ML-r2SCAN meta-GGA predicts that Ta3NbSe3S [R3m] has a longitudinal wave velocity of 4.00 km/s. ML-r2SCAN+rVV10 predicts that Sc$_7$Fe$_7$Ag$_3$O$_{19}$ [C2/m] has an estimated slope of the minimum direct gap vs. ln(V/V$_0$) of -0.06 eV. ML-r2SCAN meta-GGA predicts that La$_2$Ru$_3$GaAl$_4$ [P-4m2] has a volume-specific absorption cross-section σ$_{abs}$/V of a small sphere in H₂O (400–700 nm) of 15.5 μm²/μm³. ML-r2SCAN meta-GGA gives CaZr2Co3 [P4/mmm] a figure of merit ρλ along the optimal transport axis of 15.5 ×10⁻¹⁶ Ω m². ML-r2SCAN+rVV10 with HSE06 band edges predicts that a film of Si$_2$N$_2$O (010) on Ag$_2$SO$_4$ (001) has a conduction-band offset (Si$_2$N$_2$O minus Ag$_2$SO$_4$) of 3.44 eV. ML-r2SCAN meta-GGA gives Zr$_2$Pt$_2$In$_3$Sn [Cm] a N(E$_F$) including spin-orbit coupling of 0.290 per eV per atom. ML-r2SCAN+rVV10 predicts that AgTlCoBr6 [P-31c] has a hole effective mass m$_h$* in the (001) plane of 1.83 m_0. ML-r2SCAN with spin–orbit coupling predicts that Ge$_4$O$_7$ [P2$_1$/c] has a conduction-band spin-splitting coefficient α of 0.0000 eV Å.